Estimates from a network trained on simulations for real and hypothetical materials (not first-principles results).

triclinic MoSn$_{15}$Ge$_{16}$Ga$_{31}$Br (P1) / ML-r²SCAN / largest atomic moment 1.61 μB
rhombohedral CdAlPS (R3m) / ML-r²SCAN / hole polaron mass 0.80 m_e
tetragonal AuIr$_{2}$GeAs (I4mm) / ML-r²SCAN / states at Fermi level with spin-orbit coupling 0.264 per eV per atom
orthorhombic TeMo$_{3}$As$_{13}$Pt$_{3}$ (Amm2) / ML-r²SCAN / bulk over shear modulus 1.77